Estimated by a model fitted to DFT

Compound & Method & Remark & Work of separation [J m⁻²] \\
\hline
Co₂Si(001)/K₃Bi(101̄1) & ML-predicted r²SCAN+rVV10 & this method failed a lab check: work of separation & 1.3 \\
P63/mmc BaNiO3(10-10) on P42/mnm ZnF2(101) & ML-predicted r²SCAN+rVV10 & - & 0.72 \\
ZrSi₂(010)/RbCaF₃(100) & ML-predicted r²SCAN+rVV10 & this method failed a lab check: work of separation & 1.09 \\
DyH₂(111)/TaC(100) & ML-predicted r²SCAN+rVV10 & - & 2.07 \\
P-62m Pt2Ge(10-10) on Im-3m Ta(100) & ML-predicted r²SCAN+rVV10 & - & 5.24 \\
Pt₃Sn(111) coating on molybdenum disilicide-structured MoSi₂(101) & ML-predicted r²SCAN+rVV10 & this method has passed no lab check, and failed one on pairs that react & 3.34 \\
V₅Si₃(100)/CrB(010) & ML-predicted r²SCAN+rVV10 & - & 5.14 \\
Cd(0001) coating on GeO₂(101) (rutile type) & ML-predicted r²SCAN+rVV10 & this method failed a lab check: a work of adhesion's change between two substrates & 0.8 \\
BaZnOS(010)/SrMg₂Sb₂(0001) & ML-predicted r²SCAN+rVV10 & - & 0.55 \\
Ti(0001)/TlSbTe₂(0001) & ML-predicted r²SCAN+rVV10 & this method failed a lab check: work of separation & 1.85 \\
Pt(110)/PbO(100) & ML-predicted r²SCAN+rVV10 & this method failed a lab check: work of separation & 1.22 \\
Ti(0001)/Ba₂In₂O₅(100) & ML-predicted r²SCAN+rVV10 & this method failed a lab check: work of separation & 4.44 \\
Ni(001) on Sn-ended CaSnO3(010) (orthorhombic perovskite structure) & ML-predicted r²SCAN+rVV10 & this method failed a lab check: a work of adhesion's change between two substrates & 2.36 \\
Cr₂AlC(0001)/hexagonal Si₃N₄(0001) & ML-predicted r²SCAN+rVV10 & this method failed a lab check: work of separation & 3.91 \\
Ta₃B₂(110)/MgTiO₃(0001) & ML-predicted r²SCAN+rVV10 & this method failed a lab check: work of separation & 2.19 \\
trigonal GeO₂(101̄1)/zinc-blende BN(110) & ML-predicted r²SCAN+rVV10 & - & 1.53 \\